Sn3Zn4Mn6Ge3O25 (Cmce, no. 64), oxygen diffusion via vacancies, ion charge: -2, path: the easiest
functional: ML-HSE06 on a learned potential's paths
activation energy for migration: 0.84 eV

Pb2PtSiS6 (P-1, no. 2)
functional: ML-HSE06+D3
E_f: -0.56 eV/atom

BaTa2Si4O14 (Cmm2), interstitial O
functional: ML-r²SCAN with HSE06 band edges
remark: further charges may be stable
(0/1-) defect level above the top of the valence band: 2.75 eV

PdInF3 (C2/m, no. 12)
functional: ML-r²SCAN+U+rVV10
E_f: -1.83 eV/atom

Ni3Mo on ZrO2, with 7 O/nm² at the interface
functional: ML-r²SCAN
remark: a learned potential made the glass
unrelaxed Wad: 2.77 J/m^2

MgPd(111) on a BaAgP(10-10) substrate
functional: ML-r²SCAN+rVV10 with HSE06 band edges
remark: this method failed a lab check
electron barrier height: 0.66 eV

In0.375Ga0.625As0.75P0.25–CdS heterointerface, coherently strained to (001)-oriented GaSb
functional: ML-HSE06 + SOC
remark: this method failed a lab check
ΔEv (In0.375Ga0.625As0.75P0.25 relative to CdS): 1.28 eV

Sr2ZrSnO6 (R3)
functional: ML-HSE
electronic dielectric constant: 3.80

SnSc2Zr4Mg2O15 (P1, no. 1)
functional: ML-HSE
predicted Eg: 5.70 eV

V3Pt on top of 6H-SiC(000-1)
functional: ML-r²SCAN with HSE06 band edges
remark: this method failed a lab check
electron barrier height: 1.06 eV

stack with a mixed oxide of cerium (50%) and neodymium (50%) between amorphous SiO2 and amorphous HfO2
functional: ML-r²SCAN
remark: a learned potential made the glass; this method failed a lab check; the HfO2 is largely crystalline
gate threshold voltage shift: -0.512 V

InGe5Se13 (Aea2, no. 41)
functional: ML-r²SCAN+rVV10
electron effective mass: 2.75 mₑ

YZn3AgO5(010) slab (Cm, no. 8)
functional: ML-r²SCAN
E_vac − E_VBM: 5.06 eV

Sr3ScFe3N4O19 (P1), at 300 K
functional: ML-r²SCAN+U
lattice contribution to thermal conductivity in the isotopically pure limit: 1.17 W/m·K

In0.4375Al0.5625As0.625P0.375–AlAs0.1875Sb0.8125 heterointerface, coherently strained to (001)-oriented GaAs
functional: ML-HSE06 + SOC
remark: this method failed a lab check
ΔEv (In0.4375Al0.5625As0.625P0.375 relative to AlAs0.1875Sb0.8125): -0.95 eV

Au3Sc2Ba(11-21) slab (P6/mmm, no. 191)
functional: ML-r²SCAN
specific surface energy: 0.83 J/m^2